Approximate values: calculated results with some random noise added.

The approximate r2SCAN+rVV10 with HSE06 band edges number for the Schottky barrier Φ_p of hexagonal CaAgAs(101̄0) contacted by orthorhombic Y₃Ge₄(001) (remark: this method failed a lab check: a barrier's change between two metals on one substrate) is 0.3 eV.
For TiB on CdSe(0001) (remark: this method failed its lab check), approximate r2SCAN with HSE06 band edges gives the Schottky barrier Φ_p as 1.64 eV.
For the Schottky barrier Φ_p for monolayer WSSe (Se side down) on AuAl2(111) (remark: this method failed a lab check: a barrier's change between two contacts, against spectra), the approximate r2SCAN+rVV10 with HSE06 band edges value is about 1.49 eV.
For monoclinic BaTi₂O₅(001) contacted by cubic Au(111) (remark: this method failed a lab check: a barrier's change between two metals on one substrate), the approximate r2SCAN+rVV10 with HSE06 band edges Schottky barrier Φ_p is 1.76 eV.
Based on approximate r2SCAN with HSE06 band edges, the Schottky barrier Φ_p for the largely disordered PtTl/a-ZrO₂ interface, interfacial oxygen 2 nm⁻² (remark: a learned potential made the glass; doubtful) is estimated at about 2.72 eV.
Note on cubic ScNiSb(110) contacted by hexagonal V₂GaC(101̄0) (remark: this method failed a lab check: a barrier's change between two metals on one substrate): Schottky barrier Φ_p with approximate r2SCAN+rVV10 with HSE06 band edges is 0.20 eV.
The approximate r2SCAN with HSE06 band edges Schottky barrier Φ_p for the Be₄B/Ga₂AsSb(001) interface (remark: this method failed its lab check) is 0.36 eV.
For Fm-3m HoS(100) on I4/mmm K2UO4(001) (remark: this method failed a lab check: a barrier's change between two metals on one substrate; 4f levels left out), the Schottky barrier Φ_p expected from approximate r2SCAN+rVV10 with HSE06 band edges is about 2.73 eV.
In the approximate r2SCAN+rVV10 with HSE06 band edges description of tetragonal CdZnTe₂(100) [zincblende (110)] contacted by tetragonal ZrSiSe(001) (remark: this method failed a lab check: a barrier's change between two metals on one substrate), the Schottky barrier Φ_p is about 0.38 eV.
Method: approximate r2SCAN with HSE06 band edges; property: Schottky barrier Φ_p; structure: Ti5Si3 on Si(111), with segregated Sc (remark: this method failed its lab check); value: about 1.2 eV.
At the approximate r2SCAN with HSE06 band edges level, the Schottky barrier Φ_p for the ZrMo₂/c-BN(001) interface (remark: this method failed its lab check) is 1.99 eV.
We consider monoclinic GaTe(201̄) contacted by orthorhombic NiSi(011) (remark: this method failed a lab check: a barrier's change between two metals on one substrate), for which the approximate r2SCAN+rVV10 with HSE06 band edges Schottky barrier Φ_p is about 1.11 eV.
Method: approximate r2SCAN with HSE06 band edges; property: Schottky barrier Φ_p; structure: the BaSi₆/Si(100) interface, with segregated Hf (remark: this method failed its lab check); value: 1.29 eV.
Modelling the Au/3C-SiC(110) interface (remark: this method failed its lab check) with approximate r2SCAN with HSE06 band edges, one finds that the Schottky barrier Φ_p is about 1.7 eV.
The approximate r2SCAN with HSE06 band edges Schottky barrier Φ_p for the Ag₃Al/a-HfSiO₄ interface (remark: a learned potential made the glass; doubtful) is 4.30 eV.
